ML-r2SCAN with HSE06 band edges gives Co incorporated on the Sc sublattice (CoSc) in monoclinic ScNbO<sub>4</sub> in No. 13 (in the growth limit that most favours this defect) (remark: further charges may be stable) a formation energy with Fermi level in mid gap of 0.52 eV. an ML model of the study of a defect (r2SCAN, against HSE06's band edges) predicts that H in an interstitial position (H<sub>i</sub>) in tetragonal CuInSe<sub>2</sub> in No. 122 (remark: further charges may be stable) has a defect's formation energy in mid-gap, under the growth that favours it of 1.47 eV.